Machine-learning estimates, not calculations

estimated r2SCAN+rVV10 predicts that orthorhombic ScGe2(010) on cubic Ti2C(100) has a separation work of 2.83 J m⁻².
estimated r2SCAN+rVV10 gives I4/mcm TiSb2(110) on P63mc MoN(11-20) a separation work of 2.87 J m⁻².
estimated r2SCAN+rVV10 predicts that cubic BaNbO3(100) on hexagonal NiSb(10-11) has a separation work of 2.2 J m⁻².
estimated r2SCAN+rVV10 predicts that Mo(110)/N-ended Ti3AlN(111) (antiperovskite structure) (remark: this method has passed no lab check, and failed one on pairs that react) has an ideal work of separation (W_sep) of 4.55 J m⁻².
estimated r2SCAN+rVV10 gives Fm-3m La(111) on Fd-3m C(110) (remark: this method failed a lab check: work of separation) a separation work of 3.89 J m⁻².
estimated r2SCAN+rVV10 gives Os(0001)/Ta2O5(110) (B-type pentoxide structure) (remark: this method failed a lab check: a work of adhesion's change between two substrates) an ideal work of separation (W_sep) of 1.47 J m⁻².
estimated r2SCAN+rVV10 gives I4/mcm Fe2B(001) on P4/nmm CaHI(001) (remark: this method failed a lab check: work of separation) a separation work of 0.3 J m⁻².
estimated r2SCAN+rVV10 gives Fd-3m Si(110) on I4/mmm Dy2O2Te(103) a separation work of 1.44 J m⁻².
estimated r2SCAN+rVV10 predicts that cubic Fe(100) on hexagonal Zr5Al3C(0001) has a separation work of 3.83 J m⁻².
estimated r2SCAN+rVV10 predicts that Pm-3m LaSn3(100) on I4/m Ta4N5(001) has a separation work of 2.02 J m⁻².
estimated r2SCAN+rVV10 gives orthorhombic Pd3S(001) on orthorhombic TaNi3(010) a separation work of 4.47 J m⁻².
estimated r2SCAN+rVV10 gives hexagonal PdTe(10-10) on cubic ZrO2(110) (remark: this method failed a lab check: work of separation) a separation work of 0.44 J m⁻².